Estimates, from a fitted model

Table. ML-estimated formation enthalpy per atom [eV/atom].
RbTeCl3, -1.3
Li3La4Fe7S16, -1.4
MnInPrTe4, -0.9
CaBr1.95Cl0.05, -2.4
Li15.67Ni0.75Si4, -0.24
CuSbTe2, -0.13
KAl(SiS3)2 [C2/c, no. 15], -1.2
W3C2, -0.09
AlH2I5, -0.50
KNaO, -1.4
Mg2NbP3, -0.76
K3CeH6, -0.46
SrTcTe3, -0.8
Ba2Mo3O8, -2.5
LiSrN, -0.60
Ni2Mn0.85Ti0.15In [Fm-3m, no. 225], -0.26